Machine-learning estimates (not simulated directly):

## Ru(0001) on WSi2(001) (molybdenum disilicide structure)
ML-r²SCAN+rVV10 results
remark: this method failed a lab check
work of separation: 4.9 J/m²

## At$_{15}$RuAl$_{15}$B (Cm)
ML-r²SCAN results
energy of formation: -0.3 eV per atom

## Fe$_{23}$B$_{6}$ (Fm$\bar{3}$m), (210) surface
ML-r²SCAN results
adsorption energy of H by r2SCAN: -0.7 eV

## YAg$_{2}$Al$_{3}$ (P6/mmm), neutral Al monovacancy (V$_{\mathrm{Al}}$), Al-rich growth conditions
ML-r²SCAN results
defect formation energy: 1.0 eV